bilayer Al2Si4O11 by ML-r²SCAN+rVV10 (remark: this method failed a lab check) → work of separation 0.24 J/m²
monoclinic Sr8Ta4CdO19 (Cc, No. 9) by ML-r²SCANh → static permittivity 27
Sr3As4O12Br2 (P-3) by ML-r²SCAN+rVV10 → hole mass 2.6 m_e
(103)-oriented tetragonal SrPd2GaAl surface (P4/nmm, No. 129) by ML-r2SCAN meta-GGA → work function 3.6 eV